Estimated by a model fitted to DFT

Q: What does surrogate r²SCAN give for vanadium migration by the vacancy mechanism in SiC (space group F-43m) (3C, on C's site, paired with a vacancy of C, charge +2)?
A: The migration barrier is 5.78 eV.